Properties predicted by machine learning for real and hypothetical materials (not first-principles results):

Crystal; Space group; Theory; Remark; κ_min [W/m-K]
Cu₃GeTe₅; Cm, no. 8; ML-r²SCAN; probably metallic, and in good metals electrons carry most of the heat; 0.401
Mn7CrI14Cl2; R-3c; ML-r²SCAN+U+rVV10; -; 0.315
Zn₂Au₃La₂; Cmcm, no. 63; ML-r²SCAN; probably metallic, and in good metals electrons carry most of the heat; 0.394
Fe2CuMn9; P4/mmm; ML-r²SCAN; probably metallic, and in good metals electrons carry most of the heat; 1.10